Machine-learning estimates, not calculations

Task: estimate the surrogate HSE result for a pair made of Al-site La and Mn at an interstitial site (La_Al–Mn_i) in wurtzite aluminum nitride (remark: shallow levels aren't counted).
Answer: (0/-1) CTL below the CBM 0.23 eV

Q: What does ML-predicted HSE give for a pair made of Fe on a lattice site and H at an interstitial site (Fe_Si–H_i) in silicon-I (remark: shallow levels aren't counted)?
A: The (+1/0) CTL above the VBM is 0.69 eV.

Q: What does ML-HSE give for a pair made of Ga-site Be and Ga-site Cd (Be_Ga–Cd_Ga) in beta-gallium oxide (C2/m)?
A: The binding energy for neutral pair from neutral constituents (energy cost of separating the pair) is 0.73 eV.

Task: estimate the ML-HSE result for a pair made of Hf-site Y and a native O interstitial (Y_Hf–O_i) in monoclinic hafnium oxide (P2_1/c) (remark: shallow levels aren't counted).
Answer: (0/-1) CTL above the VBM 1.21 eV

Task: estimate the ML-HSE result for N on O's site next to Sr on Ti's site in anatase TiO2 (I41/amd).
Answer: binding energy for neutral pair from neutral constituents (energy cost of separating the pair) 2.54 eV

Task: estimate the ML-predicted HSE result for a pair made of Hf-site W and Li at an interstitial site (W_Hf–Li_i) in HZO (Pc) (ordered alloy) (remark: shallow levels aren't counted).
Answer: (-3/-5) CTL below the CBM 0.23 eV

Q: What does ML-estimated HSE give for a pair made of Mo-site Lu and Mo-site Si (Lu_Mo–Si_Mo) in 2H-molybdenum disulfide (remark: shallow levels aren't counted)?
A: The (-2/-3) CTL above the VBM is 1.3 eV.

Task: estimate the ML-predicted HSE result for a pair made of In-site Ni and In-site Zn (Ni_In–Zn_In) in bixbyite indium oxide (remark: shallow levels aren't counted).
Answer: (+1/0) CTL above the VBM 0.76 eV

Q: What does surrogate HSE give for a pair made of Si-site Be and Si-site S (Be_Si–S_Si) in 4H-silicon carbide (remark: shallow levels aren't counted)?
A: The (+1/0) CTL above the VBM is 0.25 eV.

Task: estimate the ML-HSE result for a pair made of Si-site Al and Si-site Fe (Al_Si–Fe_Si) in alpha-quartz silica.
Answer: binding energy for Fermi energy at the conduction band edge (energy cost of separating the pair) -1.15 eV

Q: What does ML-predicted r²SCAN give for Co migration by the interstitial mechanism in BN (P63/mmc) (hexagonal, charge 0)?
A: The migration barrier is 0.16 eV.

Q: What does estimated HSE give for a pair made of Al-site Cd and an Al vacancy (Cd_Al–V_Al) in theta-alumina (remark: shallow levels aren't counted)?
A: The (+1/0) CTL above the VBM is 0.75 eV.